Output of a DFT surrogate for real and hypothetical materials (not first-principles results).

ML-r2SCAN+rVV10 with HSE06 band edges run on hexagonal InSe (space group P6̄m2), indium vacancy (remark: further charges may be stable) finished: transition level above valence band (0/-1) = 0.05 eV
ML-DFT (r2SCAN) run on cubic Mn (space group P4₁32), dilute limit of Pd doping finished: heat of solution from its element = -0.67 eV
ML-DFT (r2SCAN) run on La2Ga8Ni3Pt3 (space group P4/mmm) finished: plasma frequency = 4.37 eV
ML-r2SCAN on a learned potential's paths run on orthorhombic GaZr₄Si₇ (space group I2₁2₁2₁), Siᵢ migration, path: the easiest finished: migration barrier = 0.54 eV
ML-DFT (r2SCAN) run on Lu2GeO4Se (space group R-3m) finished: electronic permittivity by r2SCAN = 4.95
ML-DFT (r2SCAN) run on rhombohedral AlCdSbSe(112̄0) surface (space group R3m) finished: adsorption energy of H by r2SCAN = 0.53 eV
ML-DFT (r2SCAN) run on Sr2H3I (space group P-3m1) finished: electron effective mass = 0.61 electron masses
ML-DFT (r2SCAN) run on PbZn7In16O32 (space group P-43m) finished: hole mass = 4.4 m_e
ML-r2SCAN+rVV10 run on La₂SiO₅(100)/Al(001) interface (remark: this method failed a lab check) finished: work of separation = 1.03 J/m²
ML-DFT (r2SCAN) run on monoclinic TaCoO₄ (space group P2/c), neutral oxygen vacancy, O-rich finished: formation energy = 3.78 eV
ML-r2SCAN+rVV10 run on orthorhombic SnK₅P₃(001) surface (space group Pnma), from the bulk band edges finished: ionization energy = 2.35 eV
ML-r2SCAN+rVV10 run on NiS₂ bilayer (remark: this method failed a lab check) finished: work of separation = 0.448 J/m²
ML-HSE06+D3 run on trigonal AlGeTe₃ (space group P3̄1m) finished: estimated band gap = 1.48 eV
ML-DFT (r2SCAN) run on Ta3MnAlW3 (space group R3c) finished: bulk modulus = 228 GPa
ML-DFT (r2SCAN) run on KLaF4 (space group Pnma), (001) surface, from the bulk band edges finished: ionization energy = 7.39 eV
ML-r2SCAN+rVV10 run on rhombohedral LaNa₂Sb₄O₁₂Br(0001) surface (space group R3̄) finished: ionization energy = 6.93 eV